Machine-learning estimates, not calculations

monoclinic TaTe<sub>2</sub>(20-1) deposited on orthorhombic LaBO<sub>3</sub>(011) by ML-predicted r²SCAN+rVV10 (remark: this method failed a lab check: work of separation) -> ideal work of separation (W<sub>sep</sub>) 0.44 J/m^2
trigonal SiTe<sub>2</sub>(0001) deposited on cubic Au(110) by ML-predicted r²SCAN+rVV10 -> ideal work of separation (W<sub>sep</sub>) 1.08 J/m^2
cubic Y<sub>2</sub>C<sub>3</sub>(100) deposited on tetragonal AlInP<sub>2</sub>(001) [zincblende (100)] by ML-predicted r²SCAN+rVV10 (remark: this method failed a lab check: work of separation) -> ideal work of separation (W<sub>sep</sub>) 2.18 J/m^2
cubic HoHg(100) deposited on rhombohedral MoB<sub>2</sub>(10-14) by ML-predicted r²SCAN+rVV10 -> ideal work of separation (W<sub>sep</sub>) 3.29 J/m^2
monoclinic Ni<sub>3</sub>Sn<sub>4</sub>(100) deposited on tetragonal Mn<sub>2</sub>Au(103) by ML-predicted r²SCAN+rVV10 -> ideal work of separation (W<sub>sep</sub>) 2.57 J/m^2
cubic ErSb(100) deposited on tetragonal TiGa<sub>3</sub>(001) by ML-predicted r²SCAN+rVV10 -> ideal work of separation (W<sub>sep</sub>) 1.66 J/m^2
tetragonal Co<sub>2</sub>B(101) deposited on TiO<sub>2</sub>(101) [I4<sub>1</sub>/amd] by ML-predicted r²SCAN+rVV10 (remark: this method failed a lab check: work of separation) -> ideal work of separation (W<sub>sep</sub>) 1.29 J/m^2
orthorhombic Mo<sub>2</sub>C(010) deposited on orthorhombic BaI<sub>2</sub>(001) by ML-predicted r²SCAN+rVV10 (remark: this method failed a lab check: work of separation) -> ideal work of separation (W<sub>sep</sub>) 1.16 J/m^2
P42/nmc HfO2(001) on Pca21 ZrO2(110) by ML-predicted r²SCAN+rVV10 -> ideal work of separation (W<sub>sep</sub>) 2.27 J/m^2
cubic Nb<sub>3</sub>Au(100) deposited on orthorhombic TcP<sub>3</sub>(100) by ML-predicted r²SCAN+rVV10 (remark: this method failed a lab check: work of separation) -> ideal work of separation (W<sub>sep</sub>) 3.65 J/m^2
Fm-3m ThGe(100) on P63/mmc PtSn(10-10) by ML-predicted r²SCAN+rVV10 -> ideal work of separation (W<sub>sep</sub>) 1.81 J/m^2
Ce(001) bonded to O-ended delafossite-type PtCoO<sub>2</sub>(0001) by ML-predicted r²SCAN+rVV10 (remark: this method has passed no lab check, and failed one on pairs that react) -> separation work 5.24 J/m^2
hexagonal Ti(0001) deposited on tetragonal In(110) by ML-predicted r²SCAN+rVV10 -> ideal work of separation (W<sub>sep</sub>) 2.69 J/m^2
cubic V(110) deposited on hexagonal Sr(0001) by ML-predicted r²SCAN+rVV10 -> ideal work of separation (W<sub>sep</sub>) 1.93 J/m^2
tetragonal Hf<sub>2</sub>Si(001) deposited on cubic TiIr<sub>3</sub>(110) by ML-predicted r²SCAN+rVV10 -> ideal work of separation (W<sub>sep</sub>) 5.73 J/m^2
Fm-3m SnF3(110) on P4mm BaTiO3(210) by ML-predicted r²SCAN+rVV10 -> ideal work of separation (W<sub>sep</sub>) 1.16 J/m^2